formula; space group; case; method; remark; result
interface of SrZr0.25Sn0.75O3 with PbHf0.5Ti0.5O3 on SrTiO3(001); -; -; an ML model of a dielectric-dependent hybrid + SOC; this method failed a lab check; hole barrier from the first layer into the second -1.7 eV
Ba3AlBi3; Cmce; Hg-for-Bi substitution (Hg(Bi)); an ML model of the study of a defect (r2SCAN, against HSE06's band edges, with one trapped carrier's self-interaction removed); further charges may be stable; defect's formation energy in mid-gap, under the growth that favours it 1.1 eV
hexagonal Ti2AlC(0001) on top of perovskite YScO3(100); -; -; ML-r2SCAN+rVV10; this method failed a lab check; work of separation 2.5 J/m²
Na5TcO4F2; Fmmm; -; ML-r2SCAN; -; mean electron effective mass 6 electron masses